A fitted model's guesses for known or invented materials (not simulated directly):

We ran ML-r2SCAN+rVV10 on glassy Se0.54S0.35Zn0.11 (remark: a learned potential made the glass) and found that its Young's modulus is 14.2 GPa.
We ran ML-r2SCAN on Cs3PdH5 (P4/mbm) and found that its K0 is 13.9 GPa.
We ran ML-r2SCAN+rVV10 on Pm-3m RuAl(110) on Pm-3m BaSnO3(110), fit 2 (remark: this method failed a lab check) and found that its work of interfacial separation is 2.19 J/m^2.
When O migration by the vacancy mechanism in LaScO3 (Pnma) (charge: -2, path: the easiest) is calculated with ML-HSE06 on a learned potential's paths, the migration barrier Em is 0.49 eV.
When VS2F (P212121) is calculated with ML-HSE06, the estimated bandgap is 1.03 eV.
We ran ML-r2SCAN on Be2Al2O5 (C2221) and found that its r2SCAN-calculated ε_inf is 3.00.
We ran ML-r2SCAN+rVV10 with HSE06 band edges on the single-layer phosphorene/Al (110) interface (remark: this method failed a lab check) and found that its barrier height ΦBn is 0.38 eV.
When the In0.4375Al0.375Ga0.1875As/In0.125Al0.75Ga0.125As0.75Sb0.25 interface (substrate: InP(001)) is calculated with ML-HSE06 + spin-orbit coupling (remark: this method failed a lab check), the barrier height for holes going from the first layer to the second layer is -0.11 eV.